In2CoAlO6 [R-3]; ML-HSE06 hybrid DFT; ε_∞: 4.46
tetragonal YHfTaO6 [No. 102]; ML-r2SCAN meta-GGA; ε_∞: 4.42
monoclinic ZnBe4Te5 [No. 8]; ML-r2SCAN meta-GGA; electronic contribution to the dielectric constant from r2SCAN: 7.03
orthorhombic AgCrZrS4 [No. 74]; ML-HSE06 hybrid DFT; ε_∞: 8.2